{"compound": "orthorhombic barium niobium nitride (Ba2NbN3)", "space_group": "No. 64", "method": "ML-r²SCAN shifted to the HSE06 gap", "long-wavelength refractive index": 2.4}
{"compound": "monoclinic magnesium neptunium sulfide (Mg2NpS5)", "space_group": "No. 15", "method": "ML-r²SCAN shifted to the HSE06 gap", "long-wavelength refractive index": 2.5}
{"compound": "triclinic Cs1 I8 S2 Tl3", "space_group": "No. 1", "method": "ML-r²SCAN+rVV10 shifted to the HSE06 gap", "long-wavelength refractive index": 2.4}
{"compound": "Cs2MoS4", "space_group": "P21/c", "method": "ML-r²SCAN+rVV10 shifted to the HSE06 gap", "long-wavelength refractive index": 2.2}
{"compound": "orthorhombic Be1 H12 Li4 N6", "space_group": "No. 20", "method": "ML-r²SCAN shifted to the HSE06 gap", "long-wavelength refractive index": 1.59}
{"compound": "RbTlCdBr4", "space_group": "P21/m", "method": "ML-r²SCAN+rVV10 shifted to the HSE06 gap", "long-wavelength refractive index": 1.9}
{"compound": "rhombohedral potassium rubidium neptunium bromide (KRb2NpBr6)", "space_group": "No. 146", "method": "ML-r²SCAN+rVV10 shifted to the HSE06 gap", "long-wavelength refractive index": 1.6}
{"compound": "trigonal aluminum protactinium ruthenium oxide (AlPaRuO6)", "space_group": "No. 163", "method": "ML-r²SCAN+U shifted to the HSE06 gap", "long-wavelength refractive index": 2.4}
{"compound": "orthorhombic rubidium lead chloride (Rb3PbCl5)", "space_group": "No. 62", "method": "ML-r²SCAN shifted to the HSE06 gap+SOC", "long-wavelength refractive index": 1.8}
{"compound": "NaGeTeO6", "space_group": "P1", "method": "ML-r²SCAN shifted to the HSE06 gap", "long-wavelength refractive index": 1.8}
{"compound": "rhombohedral As1 Cu3 O6 Zn2", "space_group": "No. 167", "method": "ML-r²SCAN shifted to the HSE06 gap+SOC", "long-wavelength refractive index": 2.2}
{"compound": "triclinic Cl1 Cu1 Ge10 H15 N2 O2 Te1", "space_group": "No. 2", "method": "ML-r²SCAN+rVV10 shifted to the HSE06 gap", "long-wavelength refractive index": 2.3}
{"compound": "triclinic H5 I5 S7 Te7", "space_group": "No. 2", "method": "ML-r²SCAN+rVV10 shifted to the HSE06 gap", "long-wavelength refractive index": 2.9}
{"compound": "triclinic Au1 Br3 F6", "space_group": "No. 2", "method": "ML-r²SCAN+rVV10 shifted to the HSE06 gap", "long-wavelength refractive index": 2.0}
{"compound": "triclinic manganese vanadium oxide (MnV4O12)", "space_group": "No. 1", "method": "ML-r²SCAN+U shifted to the HSE06 gap", "long-wavelength refractive index": 2.3}
{"compound": "cubic cerium vanadium chromium oxide (CeV3Cr4O12)", "space_group": "No. 204", "method": "ML-r²SCAN+U shifted to the HSE06 gap", "long-wavelength refractive index": 2.3}
{"compound": "tetragonal Ce1 O2 Sc1 Te1", "space_group": "No. 107", "method": "ML-r²SCAN shifted to the HSE06 gap", "long-wavelength refractive index": 2.4}
{"compound": "monoclinic Be1 Fe1 Na1 O12 Si4 Sr1", "space_group": "No. 5", "method": "ML-r²SCAN+U shifted to the HSE06 gap", "long-wavelength refractive index": 1.7}
{"compound": "triclinic Cu6 H15 N1 O6 S5", "space_group": "No. 2", "method": "ML-r²SCAN+rVV10 shifted to the HSE06 gap", "long-wavelength refractive index": 2.1}
{"compound": "monoclinic Li1 Mo1 O2", "space_group": "No. 11", "method": "ML-r²SCAN+U+rVV10 shifted to the HSE06 gap", "long-wavelength refractive index": 2.3}
{"compound": "monoclinic silver cobalt zirconium fluoride (AgCoZr2F11)", "space_group": "No. 12", "method": "ML-r²SCAN+U shifted to the HSE06 gap", "long-wavelength refractive index": 1.52}
{"compound": "tetragonal ordered CdTe0.5S0.5", "space_group": "No. 122", "method": "ML-r²SCAN+rVV10 shifted to the HSE06 gap", "long-wavelength refractive index": 2.5}
{"compound": "K2Mn10Zn3Br3F25", "space_group": "C2/c", "method": "ML-r²SCAN+U+rVV10 shifted to the HSE06 gap", "long-wavelength refractive index": 1.59}
{"compound": "monoclinic cesium thallium fluoride (Cs5TlF6)", "space_group": "No. 12", "method": "ML-r²SCAN shifted to the HSE06 gap", "long-wavelength refractive index": 1.58}